{"formula": "InxGa1−xP (x = 0.875)/In0.375Al0.25Ga0.375P0.75Sb0.25 heterojunction, strained to InP (001)", "xc": "ML-HSE06 + SOC", "remark": "this method failed a lab check", "electron barrier from the first layer into the second [eV]": 0.41}
{"formula": "AlAs1−xPx (x = 0.8125)/InxGa1−xP (x = 0.3125) heterojunction, strained to Ge (110)", "xc": "ML-HSE06 + SOC", "remark": "this method failed a lab check", "hole barrier from the first layer into the second [eV]": -0.40}